According to an ML model of a learned potential, amorphous AlON (40.6 at.% Al, 56.4 at.% O and 3 at.% N) has a density of 2.96 g/cm³.
According to an ML model of a learned potential, amorphous Si96Al4 oxide has a density of 2.18 g/cm³.
At the ML model of a learned potential level, amorphous Sb13Ge19As9V59 shows a density of 4.46 g/cm³.
At the ML model of a learned potential level, amorphous Si66La30Mg4 oxynitride with 20% N shows a density of 3.90 g/cm³.